All values below are estimates from a machine-learned model of what the named method would give, not calculations or measurements. Some random noise has been added.

For RuO2(100) (rutile structure) covered first with N impurities at 1.0e15 cm⁻² and then with Pd(111) (remark: not checked against measurements), the estimated r2SCAN work of separation is 0.26 J/m2.
The estimated HSE06 data give the pair binding energy (energy of the isolated neutral defects minus that of the neutral pair) for a complex of the Sr_Si substitutional defect and an extra Li atom between lattice sites at nearest-neighbour separation in SiGe (F-43m) as about 1.9 eV.
For Au(001) on Al-ended 211 MAX-type Nb2AlC(0001) with 8.0e14 Si atoms per square centimetre trapped beneath the film (remark: not checked against measurements), we find the estimated r2SCAN relaxed work of separation (impurity left on the energetically preferred surface) to be about 1.86 J/m².
Question: For a defect pair in HfO2 (P21/c) with the V_O defect next to an extra Fe atom between lattice sites, what is the neutral binding energy (referenced to the two isolated neutral defects, positive if pairing is favoured) in estimated HSE06? Answer: 2.0 eV.
The relaxed work of adhesion that estimated r2SCAN assigns to the Ni(111)/WO3(010) (monoclinic tungsten trioxide structure) boundary decorated with F at a dose of 1.4e15 cm^-2 (remark: not checked against measurements) is 0.0 J/m2.
Using estimated r2SCAN, we find that the work of separation (relaxed, with the impurity staying on whichever surface gives the lower energy) for scheelite-type LiYF4(112) coated with Au(001), with F at an areal density of 12.1 nm^-2 at the boundary (remark: not checked against measurements) is 0.6 J/m2.
Estimated r2SCAN+rVV10 predicts the film-substrate work of separation (including relaxation, with the impurity remaining on the surface where it is more stable) for the Ba(110)/anti-CdI2-type Ta2C(01-11) interface with 1.1e15 atoms/cm² of C (remark: this method has passed no lab check, and failed one on pairs that react) to be 1.70 J/m2.
Note that the estimated r2SCAN+rVV10 work of adhesion (energy per area to part the interface into relaxed surfaces, leaving the impurity where the energy is lower) for the Sb(0001)/AlN(11-20) (wurtzite structure) interface after the addition of 2.8 O atoms per square nanometre (remark: this method failed its lab check) is 1.6 J/m2.
The estimated r2SCAN+rVV10 functional places the relaxed adhesion energy (work per area to split the interface, minimized over which surface keeps the impurity) for TiN(001) on WB(112) (α-MoB structure) with 2.6e14 atoms/cm² of Al where the two meet (remark: this method has passed no lab check, and failed one on pairs that react) at 1.60 J/m2.
The estimated HSE06 data give the neutral complex binding energy for H occupying one Si site and interstitial F in adjacent positions in the SiGe lattice as 1.7 eV.
Estimated HSE06 pair binding energy (neutral charge states, negative if unbound) for an interstitial Mn atom and substitutional Ca on the Si site on neighbouring sites in SiGe, ordered as zinc blende (the real alloy is random): 2.1 eV.
In the estimated HSE06 description of substitutional Cl on the As site as a nearest neighbour of the Br_As substitutional defect in AlAs (F-43m), the neutral binding energy (referenced to the two isolated neutral defects, positive if pairing is favoured) is 0.1 eV.
